Within ML-HSE06, NiHfO3 (R-3, No. 148) is found to have a predicted band-gap energy of 5.30 eV.

Within ML-HSE06, Na3Sn2NbO6 (C2/m, No. 12) is found to have a predicted band-gap energy of 2.05 eV.

Within ML-G0W0 with spin-orbit coupling, Fe3Ir2TeS12 (P21/m) is found to have a predicted band-gap energy of 0.86 eV.

Ti6LaS12 (C2/m, No. 12) was studied in ML-HSE06, where its predicted band-gap energy equals 0.00 eV.

Within ML-DD-r2SCANH with spin-orbit coupling, SrAl2Ag2C2O12 (P4/nmm) is found to have a predicted band-gap energy of 3.38 eV.

Bi2Sn2S5 (P321, No. 150) was studied in ML-G₀W₀@HSE06 with spin-orbit coupling, where its predicted band-gap energy equals 0.67 eV.

Within ML-HSE06, Y4Mg2Cr6Ni3S20 (C2/m, No. 12) is found to have a predicted band-gap energy of 1.41 eV.

Cr2Ga8Te14Se (C2/m) was studied in ML-HSE06, where its predicted band-gap energy equals 0.69 eV.

Within ML-HSE06, RbLiTlI3 (I-4m2, No. 119) is found to have a predicted band-gap energy of 3.87 eV.

Yb4Zr3O12 (P1, No. 1) was studied in ML-HSE06, where its predicted band-gap energy equals 4.62 eV.

Within ML-GW (G₀W₀@r2SCAN), RbCeAuSe3 (Cmcm) is found to have a predicted band-gap energy of 1.66 eV.

CuTiPo2 (C2/m, No. 12) was studied in ML-HSE06, where its predicted band-gap energy equals 0.13 eV.

Ca2ZnRuO5 (Cmc21, No. 36) was studied in ML-HSE06, where its predicted band-gap energy equals 1.94 eV.

Within ML-GW (G₀W₀@r2SCAN), Cs2CdPb (Cmcm) is found to have a predicted band-gap energy of 0.83 eV.

Mg2GeBi12Te3S15O3 (Cm, No. 8) was studied in ML-HSE06, where its predicted band-gap energy equals 1.00 eV.

Ti4SnSiC2 (P-6m2, No. 187) was studied in ML-HSE06, where its predicted band-gap energy equals 0.00 eV.

Within ML-HSE06, Fr3Cs2Ag2IrF11 (P4/mbm, No. 127) is found to have a predicted band-gap energy of 1.70 eV.

Within ML-HSE06, AgAlBr4 (P6322, No. 182) is found to have a predicted band-gap energy of 4.22 eV.

Within ML-HSE06, MnPtTiO6 (C2/c) is found to have a predicted band-gap energy of 1.53 eV.

Ba6Zn3Cd9Si8Te14 (P212121, No. 19) was studied in ML-HSE06+D3, where its predicted band-gap energy equals 1.38 eV.

Ba4Eu4SnBi2O3 (P-3m1) was studied in ML-HSE06, where its predicted band-gap energy equals 0.10 eV.

Within ML-HSE06, Cs2Al4CuAgSe8 (P-1, No. 2) is found to have a predicted band-gap energy of 2.92 eV.

Within ML-HSE06+D3, Sc2GeBr2 (R-3m, No. 166) is found to have a predicted band-gap energy of 0.37 eV.

Within ML-HSE06, KGeAs (P63mc, No. 186) is found to have a predicted band-gap energy of 0.95 eV.